Output of a DFT surrogate

Within ML-r2SCAN+rVV10, 1L-WSe2/NiSi2(110) is found to have a work of adhesion W_adh for rigid separation of 0.4 J/m².